Estimates for ideal, clean interfaces

Pt(100) on top of FePt(001) by estimated r2SCAN+rVV10 => work of interfacial separation 6.6 J/m²
CsAu(110) on top of rhombohedral CuAlO<sub>2</sub>(01-12) by estimated r2SCAN+rVV10 => work of interfacial separation 0.7 J/m²
LuPd(100) on top of FePd(001) by estimated r2SCAN+rVV10 => work of interfacial separation 3.3 J/m²
PdTe(10-10) on top of YNi<sub>2</sub>(110) by estimated r2SCAN+rVV10 => work of interfacial separation 2.7 J/m²
SrPd<sub>2</sub>(111) on top of Ti<sub>2</sub>GaN(0001) by estimated r2SCAN+rVV10 => work of interfacial separation 2.7 J/m²
Pt-terminated delafossite-type PtCoO<sub>2</sub>(0001) with a Nb(110) overlayer by estimated r2SCAN+rVV10 (remark: this method has passed no lab check, and failed one on pairs that react) => work of separation (WoS) 6.7 J/m²
Ti(10-10) on top of Nb<sub>2</sub>B<sub>3</sub>(010) by estimated r2SCAN+rVV10 => work of interfacial separation 4.5 J/m²
YbHg(111) on top of BaF<sub>2</sub>(111) by estimated r2SCAN+rVV10 (remark: this method failed a lab check: work of separation) => work of interfacial separation 0.9 J/m²
Co2Si-type Ni<sub>2</sub>Si(101) with a Cu(001) overlayer by estimated r2SCAN+rVV10 (remark: this method has passed no lab check, and failed one on pairs that react) => work of separation (WoS) 3.4 J/m²
LaPd<sub>3</sub>(111) on top of LaYO<sub>3</sub>(110) by estimated r2SCAN+rVV10 (remark: this method failed a lab check: work of separation) => work of interfacial separation 1.7 J/m²
Zr(0001) on Ta3N5(110) (pseudobrookite structure) by estimated r2SCAN+rVV10 (remark: this method failed its lab check) => work of separation (WoS) 3.7 J/m²
YAg(110) on top of V<sub>3</sub>Si(100) by estimated r2SCAN+rVV10 => work of interfacial separation 2.9 J/m²
LaCuO<sub>3</sub>(10-14) on top of Hf<sub>3</sub>Te<sub>2</sub>(001) by estimated r2SCAN+rVV10 => work of interfacial separation 1.4 J/m²